Properties predicted by machine learning for known or invented materials (not calculations).

Calculations on the interface between Tc and amorphous HfO$_{2}$ with ML-r²SCAN (remark: a learned potential made the glass) yield a unrelaxed work of separation of 2.63 J/m².
Calculations on a-BiTaZrO$_{x}$ (Bi:Ta:Zr = 60:33:7) with ML-r2SCAN+rVV10 (remark: a learned potential made the glass) yield a density of 8.28 g/cm³.
With ML-r²SCAN, we obtain for the (010) surface of Hf9Ti4Fe3 [C2221] a work function of 3.63 eV.
Calculations on Cu(001) in contact with ZnWO$_{4}$(010) with ML-r2SCAN+rVV10 with HSE06 band edges yield an electron barrier of 0.53 eV.
Calculations on the (111) surface of Sc$_{5}$ThN$_{6}$ [C2, No. 5] with ML-r²SCAN yield a surface energy of 1.32 J/m².
Calculations on Pr$_{10}$As$_{3}$Te$_{3}$ [P-62m, No. 189] with ML-r²SCAN yield a phonon-limited resistivity at 300 K of 68 μΩ cm.
With ML-HSE06, we obtain for the (121) surface of BiCrO3 [Pnma] (from the bulk band edges) an ionization energy of 5.99 eV.
With ML-r2SCAN+rVV10, we obtain for CdPb$_{2}$I$_{4}$Br$_{2}$ [P3m1, No. 156] an electron effective mass of 0.51 electron masses.
With ML-r2SCAN+rVV10, we obtain for Zn(0001) in contact with TiO2-terminated BaTiO$_{3}$(001) (remark: this method failed a lab check) a work of separation of 0.76 J/m².
With an ML model of a learned potential, we obtain for a-Ge–Te–Se (14 at.% Ge, 58 at.% Te and 28 at.% Se) a density of 5.06 g/cm³.
Calculations on Co$_{3}$Al$_{3}$Si [R-3m, No. 166] with ML-r²SCAN yield a plasma frequency of 4.60 eV.
Calculations on the (001) surface of CaRe$_{2}$Ge$_{2}$ [I4/mmm, No. 139] with ML-r²SCAN yield a surface energy of 1.01 J/m².
With ML-r²SCAN, we obtain for a-TaScNbO$_{x}$ (Ta:Sc:Nb = 59:21:20) (remark: a learned potential made the glass) a static dielectric constant of 19.5.
Calculations on a matlockite-type CaHBr(001)/rhombohedral Ba$_{3}$Nb$_{2}$O$_{8}$(0001) stack with ML-r2SCAN+rVV10 (remark: this method failed a lab check) yield a work of separation of 0.22 J/m².
With ML-r²SCAN, we obtain for HfNi$_{5}$As$_{3}$ [Cmcm, No. 63] a shear modulus of 57 GPa.
With ML-r2SCAN+rVV10, we obtain for a-In–As–Se (8 at.% In, 37 at.% As and 55 at.% Se) (remark: a learned potential made the glass) a Young's modulus of 18.7 GPa.
With an ML model of a dielectric-dependent hybrid+SOC, we obtain for the SrZr$_{x}$Sn$_{1-x}$O$_{3}$ (x = 0.5)–KTaO$_{3}$ heterointerface on a (001) LaScO$_{3}$ substrate (remark: this method failed a lab check) a hole barrier from the first layer into the second of -0.57 eV.
With ML-HSE06 with spin-orbit coupling, we obtain for Sr3SnSb2Pb6Se14 [C2/m] an estimated band gap of 0.52 eV.
Calculations on ML MoTe$_{2}$/Bi(01-12) with ML-r2SCAN+rVV10 with HSE06 band edges (remark: this method failed a lab check) yield an electron barrier of 0.51 eV.
With ML-HSE06, we obtain for the (100) surface of MgNbSbO$_{6}$ [P4$_{2}$/mnm, No. 136] (from the bulk band edges) an ionization energy of 9.18 eV.
Calculations on Zr$_{4}$AlGaCu$_{2}$O$_{13}$ [P-1, No. 2] with ML-HSE06 yield an estimated band gap of 3.59 eV.
With ML-r2SCANh, we obtain for Sr$_{2}$Ge$_{3}$O$_{8}$ [C2/m, No. 12] an electronic permittivity of 3.30.
Calculations on a-Y–Ge–As (41 at.% Y, 25 at.% Ge and 34 at.% As) with ML-r2SCAN with HSE06's shift (remark: a learned potential made the glass; this method failed a lab check) yield an estimated Tauc gap of 1.89 eV.
With ML-HSE06+SOC, we obtain for the Zn$_{x}$Cd$_{1-x}$Se (x = 0.3125)–In$_{x}$Ga$_{1-x}$P (x = 0.875) heterointerface on a (110) InP substrate (remark: this method failed a lab check) an electron barrier from the first layer into the second of 0.13 eV.